Within ML-r2SCAN+rVV10 with HSE06 band edges, monolayer TiS3 on Pt(100) (remark: this method failed a lab check) is found to have an n-type SBH of 0.18 eV.
Within ML-r2SCAN+rVV10 with HSE06 band edges, monolayer MoSi2N4 on Tl(10-10) (remark: this method failed a lab check) is found to have an n-type SBH of 0.08 eV.
Within ML-r2SCAN+rVV10 with HSE06 band edges, SnSe2 monolayer/Al (111) (remark: this method failed a lab check) is found to have an n-type SBH of 0.43 eV.
monolayer InSe on Ga(010) was studied in ML-r2SCAN+rVV10 with HSE06 band edges (remark: this method failed a lab check), where its n-type SBH equals 0.28 eV.
MoSe2 monolayer/1T-TaS2 was studied in ML-r2SCAN+rVV10 with HSE06 band edges (remark: this method failed a lab check), where its n-type SBH equals 1.27 eV.
Within ML-r2SCAN+rVV10 with HSE06 band edges, WSe2 monolayer/VS2 (remark: this method failed a lab check) is found to have an n-type SBH of 1.75 eV.
Within ML-r2SCAN+rVV10 with HSE06 band edges, monolayer MoSe2 on ZrC(100) (remark: this method failed a lab check) is found to have an n-type SBH of 0.34 eV.
h-BN monolayer/TaS2 was studied in ML-r2SCAN+rVV10 with HSE06 band edges (remark: this method failed a lab check), where its n-type SBH equals 3.99 eV.